Estimates, from a fitted model

For each compound: ML-estimated surface electron affinity [electron volts]; ML-estimated bulk modulus [GPa]; ML-estimated θ_D [K]
CsGa2Br7 | 2.8, 9.6, 117
Ge6H18C3Br9N7 | 3.1, 13.1, 188
K8N2Te | 1.1, 16.6, 191
SnH5SF3N2 | 3.2, 21.4, 268
Ca3Ga4As6 | 3.3, 59, 296
K2ZnTeSe | 1.5, 21.3, 180
TeS3 | 4.2, 14.3, 175
Ir0.67Se1.95S0.05 | 4.6, 96, 268